1. La4Zn2Ga (R-3m): ML-r²SCAN interband contribution to ε2 at 1.25 eV 35.0
2. SrRh2Pd5 (Immm, No. 71): ML-r²SCAN interband contribution to ε2 at 1.25 eV 35.2
3. HoLa2 (I4/mmm): ML-r²SCAN interband contribution to ε2 at 1.25 eV 37.7
4. Zr6AuGe2 (P-62m): ML-r²SCAN interband contribution to ε2 at 1.25 eV 29.4
5. YTaTiSb4Mo (P-42m, No. 111): ML-r²SCAN interband contribution to ε2 at 1.25 eV 23.7
6. Ba2MgAl4In4FeSi4 (P-6m2): ML-r²SCAN interband contribution to ε2 at 1.25 eV 28.6
7. ScZrIr (P4/nmm): ML-r²SCAN interband contribution to ε2 at 1.25 eV 19.1
8. Y2FeSn (P2/m, No. 10): ML-r²SCAN interband contribution to ε2 at 1.25 eV 23.2
9. Sc4Rh2Ag3 (C2/m): ML-r²SCAN interband contribution to ε2 at 1.25 eV 21.4
10. Zr6Cd23As (Fm-3m, No. 225): ML-r²SCAN interband contribution to ε2 at 1.25 eV 33.5
11. Ba2Pd5Co5 (Pmmm, No. 47): ML-r²SCAN interband contribution to ε2 at 1.25 eV 27.9
12. TaCoRuRh (R3m, No. 160): ML-r²SCAN interband contribution to ε2 at 1.25 eV 36.2